A fitted model's guesses for real and hypothetical materials (not first-principles results)

potassium tetrachlorostannate(II) (K₂SnCl₄) [Cccm, orthorhombic] by ML-hybrid DFT (HSE06) → estimated band gap 3.63 eV